Estimates for ideal, clean interfaces

Formula, Theory, Remark, Work of separation [J/m^2]
rhombohedral Ti8C5(0001) on a hexagonal Ho(0001) substrate, estimated r2SCAN+rVV10, -, 3.55
P-3m1 MgBr2(0001) on C2/c BiO2(111), estimated r2SCAN+rVV10, -, 0.27
hexagonal TaB2(10-11) on a cubic ZrO2(110) substrate, estimated r2SCAN+rVV10, this method failed a lab check: work of separation, 1.69
cubic ZrRu(100) on a tetragonal Zr9S2(001) substrate, estimated r2SCAN+rVV10, -, 5.19
hexagonal Ru2B3(10-12) on a B2 HoRh(110) substrate, estimated r2SCAN+rVV10, -, 3.84
rock-salt LaBi(100) on a Td-WTe2(001) substrate, estimated r2SCAN+rVV10, -, 0.48
Pm-3m FeCo(110) on P-3m1 NiTe2(0001), estimated r2SCAN+rVV10, -, 2.11
hexagonal BaAg5(10-10) on a cubic LaSe(100) substrate, estimated r2SCAN+rVV10, -, 1.06
Im-3m Cr(100) on P-4m2 InGaP2(100) [zincblende (110)], estimated r2SCAN+rVV10, this method failed a lab check: work of separation, 2.46
CsCl-type TbZn(110) on a rock-salt KI(100) substrate, estimated r2SCAN+rVV10, this method failed a lab check: work of separation, 0.5
P63/mmc ZrNi3(10-10) on Pmmn Cu3Al(021), estimated r2SCAN+rVV10, -, 4.23
orthorhombic IrGe(001) on a fcc Au(100) substrate, estimated r2SCAN+rVV10, -, 2.4
I4/m Ga2Te5(101) on C2/c BiO2(001), estimated r2SCAN+rVV10, -, 1.32
interface between Cu(001) and GaN(10−10), estimated r2SCAN+rVV10, this method failed its lab check, 2.05
orthorhombic Cr3C2(101) on a hexagonal InGaO3(11-20) substrate, estimated r2SCAN+rVV10, this method failed a lab check: work of separation, 2.66
interface between AgMg(110) and VSi2(0001), estimated r2SCAN+rVV10, "this method has passed no lab check, and failed one on pairs that react", 2.14
cubic Cu3NbS4(100) on a trigonal SrSb2O6(10-12) substrate, estimated r2SCAN+rVV10, -, 0.94
orthorhombic IrGe(011) on a hexagonal Cd(0001) substrate, estimated r2SCAN+rVV10, -, 1.61
R-3c Zr3O(10-11) on P42/mnm MoO2(001), estimated r2SCAN+rVV10, -, 3.67
rhombohedral Th3N4(0001) on a trigonal CaI2(0001) substrate, estimated r2SCAN+rVV10, -, 0.22
orthorhombic K2S3(100) on a tetragonal HfO2(100) substrate, estimated r2SCAN+rVV10, -, 0.77
interface between Pt3Sn(111) and IrSi(011), estimated r2SCAN+rVV10, "this method has passed no lab check, and failed one on pairs that react", 3.01
trigonal BaZnO2(10-10) on a TiO2(110) [P4_2/mnm] substrate, estimated r2SCAN+rVV10, -, 2.05
monoclinic MgMoO4(110) on a tetragonal MgH2(101) substrate, estimated r2SCAN+rVV10, -, 0.64